Predictions of a model fitted to DFT for materials that may not exist (not first-principles results)

Crystal & Functional & Work per unit area to rigidly separate the interface [J m-2] \\
\hline
ML MoSe2 on a TiSe2 electrode & ML-r2SCAN+rVV10 & 0.3 \\